Properties predicted by machine learning for real and hypothetical materials.

[ML-r²SCAN] (01-15) YGdBi2 surface [R-3m, #166]: surface energy = 0.7 J/m2